This document contains no calculations or measurements, only machine-learned estimates of what each named method would give. Some random noise has been added.

With ML-hybrid DFT (HSE06), the binding energy (positive if they attract) (between neutral defects) for a defect pair of a Pt interstitial and Sb incorporated on the O sublattice in rutile GeO2 is 3.0 eV.
Applied to substitutional W on the Sc site neighboring substitutional S on the O site (WSc–SO) in cubic Sc₂O₃ (Ia3̄, cubic), ML-hybrid DFT (HSE06) gives the binding energy (positive if bound) for neutral pair from neutral constituents as 0.7 eV.
For a substitutional boron atom at the buried interface of Ca-covered SiGe(100) (remark: an idealized interface), ML-DFT (r2SCAN) gives the best-site segregation energy as -0.1 eV.
Property: pairing energy for neutral pair from neutral constituents (isolated defects minus complex); system: Mg on Si's site next to interstitial Fe in diamond cubic Si (Fd-3m); ML-hybrid DFT (HSE06) value: 2.1 eV.
The short answer is that the ML-hybrid DFT (HSE06) binding energy of the complex for neutral defects (energy released on pairing) for a vacancy of O next to vanadium on Y's site in cubic Y2O3 (Ia-3) is 0.9 eV.
For the Ta(110)/TiN(001) junction incorporating 9.0e14 fluorine atoms per square centimetre (remark: not checked against measurements), ML-DFT (r2SCAN) gives the interfacial work of separation (both surfaces relaxed, impurity retained by the one that binds it more strongly) as about 0.6 J/m^2.
